Zr55Nb41Ag4 metallic glass / ML-r2SCAN with HSE06's shift (remark: a learned potential made the glass; this method failed a lab check) / estimated Tauc gap 2.6 eV
a-Ta2O5-GeO2-SiO2-WO3 (molar ratio 51.5:31.8:10.6:6.1) / ML-r2SCAN with HSE06's shift (remark: a learned potential made the glass; this method failed a lab check) / estimated Tauc gap 4.7 eV
a-Al0.55Si0.29Y0.16O0.76N0.59 / ML-r2SCAN with HSE06's shift (remark: a learned potential made the glass; this method failed a lab check) / estimated Tauc gap 4.6 eV
amorphous Ge21In15Te36Se28 / ML-r2SCAN with HSE06's shift (remark: a learned potential made the glass; this method failed a lab check) / estimated Tauc gap 0.8 eV
a-SiO2-CaO-Nb2O5-B2O3 (molar ratio 43.6:35.2:11.5:9.7) / ML-r2SCAN with HSE06's shift (remark: a learned potential made the glass; this method failed a lab check) / estimated Tauc gap 4.8 eV
a-Ge49Sb31As20 / ML-r2SCAN with HSE06's shift (remark: a learned potential made the glass; this method failed a lab check) / estimated Tauc gap 0.3 eV
a-Si63As29Ge8 / ML-r2SCAN with HSE06's shift (remark: a learned potential made the glass; this method failed a lab check) / estimated Tauc gap 1.3 eV
a-BaO-HfO2 (molar ratio 67:33) / ML-r2SCAN with HSE06's shift (remark: a learned potential made the glass; this method failed a lab check) / estimated Tauc gap 4.6 eV
a-Al0.6Si0.3Y0.1ON0.43 / ML-r2SCAN with HSE06's shift (remark: a learned potential made the glass; this method failed a lab check) / estimated Tauc gap 5.0 eV
amorphous Sn71Al14Lu11Zn4 oxide / ML-r2SCAN with HSE06's shift (remark: a learned potential made the glass; this method failed a lab check) / estimated Tauc gap 2.7 eV
a-Hf0.41La0.3Zr0.29O0.89N0.64 / ML-r2SCAN with HSE06's shift (remark: a learned potential made the glass; this method failed a lab check) / estimated Tauc gap 3.2 eV
a-TeO2-WO3 (molar ratio 50:50) / ML-r2SCAN with HSE06's shift (remark: a learned potential made the glass; this method failed a lab check) / estimated Tauc gap 3.6 eV
a-Hf0.83Sc0.17O0.88N0.69 / ML-r2SCAN with HSE06's shift (remark: a learned potential made the glass; this method failed a lab check) / estimated Tauc gap 3.3 eV
a-Al2O3-SiO2-Bi2O3 (molar ratio 55.8:33.3:10.8) / ML-r2SCAN with HSE06's shift (remark: a learned potential made the glass; this method failed a lab check) / estimated Tauc gap 4.7 eV
amorphous Te83Bi12Al5 oxide / ML-r2SCAN with HSE06's shift (remark: a learned potential made the glass; this method failed a lab check) / estimated Tauc gap 3.6 eV
a-Al2O3-HfO2-Y2O3 (molar ratio 33.1:49.6:17.3) / ML-r2SCAN with HSE06's shift (remark: a learned potential made the glass; this method failed a lab check) / estimated Tauc gap 5.8 eV
amorphous Ge47Se19Te34 / ML-r2SCAN with HSE06's shift (remark: a learned potential made the glass; this method failed a lab check) / estimated Tauc gap 0.5 eV
a-S39Ti35Se26 / ML-r2SCAN with HSE06's shift (remark: a learned potential made the glass; this method failed a lab check) / estimated Tauc gap 1.9 eV
a-Bi2O3-Nb2O5-SiO2 (molar ratio 42:26.1:31.9) / ML-r2SCAN with HSE06's shift (remark: a learned potential made the glass; this method failed a lab check) / estimated Tauc gap 3.9 eV
a-Ge51S25Ga24 / ML-r2SCAN with HSE06's shift (remark: a learned potential made the glass; this method failed a lab check) / estimated Tauc gap 0.8 eV
a-GeO2-SiO2-WO3 (molar ratio 41:39:20) / ML-r2SCAN with HSE06's shift (remark: a learned potential made the glass; this method failed a lab check) / estimated Tauc gap 4.7 eV
a-Hf0.7Sr0.3O0.68N0.68 / ML-r2SCAN with HSE06's shift (remark: a learned potential made the glass; this method failed a lab check) / estimated Tauc gap 3.2 eV
a-Se64Ni36 / ML-r2SCAN with HSE06's shift (remark: a learned potential made the glass; this method failed a lab check) / estimated Tauc gap 1.7 eV
a-Te55Se36P9 / ML-r2SCAN with HSE06's shift (remark: a learned potential made the glass; this method failed a lab check) / estimated Tauc gap 0.7 eV